InRhS3 (R3c) / ML-DD-RSH-CAM with spin-orbit coupling / estimated energy band gap: 1.55 eV
orthorhombic Cu$_{2}$GeTe$_{3}$(010)/cubic AlSb(110) contact / ML-r2SCAN+rVV10 with HSE06 band edges (remark: this method failed a lab check) / Schottky barrier to the conduction band: 1.12 eV
matlockite-type CaHBr(001)/tetragonal MgF$_{2}$(100) heterojunction / ML-r2SCAN+rVV10 with HSE06 band edges / valence band step from MgF$_{2}$ to CaHBr: 4.33 eV
Cs2RbAl3F12 (R-3m) / ML-r2SCAN / static k value: 6.9
LaSi (Cmce) / ML-r2SCAN / formation energy from the elements: -0.78 eV/atom
TiSn$_{3}$O$_{8}$ (Cm, #8), calculated at 300 K / ML-r2SCAN+U / κ$_{L}$ (isotopically pure): 15.9 W/(m·K)
melt-quenched amorphous Nb$_{18.6}$B$_{10.9}$Zr$_{2.6}$O$_{67.9}$ / ML-r2SCAN+rVV10 (remark: a learned potential made the glass) / formation energy per atom: -2.79 eV/atom
amorphous Ca45W39Y16 oxynitride with 79% N / ML-r2SCAN+rVV10 (remark: a learned potential made the glass) / formation energy per atom: -1.64 eV/atom
CdCrO$_{4}$ (cadmium chromate) (Ama2, #40), (100) face / ML-RPBE / DFT (RPBE) adsorption energy for H*: -0.67 eV
Cu on top of In$_{2}$AsP(110) / ML-r2SCAN / interface energy: 0.96 J/m^2
Nd$_{8}$YIn$_{7}$O$_{24}$ (P-1, #2) / ML-r2SCAN+U (remark: 4f levels left out) / estimated energy band gap: 3.60 eV
(010)-oriented Ag$_{2}$GeOSe$_{2}$ surface (Imm2, #44) / ML-r2SCAN+rVV10 / vacuum work function: 5.30 eV
Y4H8CoO5 (C2/c) / ML-r2SCAN+U+rVV10 / CBM effective mass: 6.5 m_0
Cu4TiTe4 (I-42m), (102) surface, from the bulk band edges / ML-HSE06 / ionization potential: 5.16 eV
ScCu$_{2}$Ga on top of β-Ga$_{2}$O$_{3}$(010) / ML-r2SCAN with HSE06 band edges (remark: this method failed a lab check) / Schottky barrier to the conduction band: 0.08 eV
Hf2CuAg5 (P4/mmm) / ML-r2SCAN / intrinsic resistivity at 300 K: 17.6 uOhm cm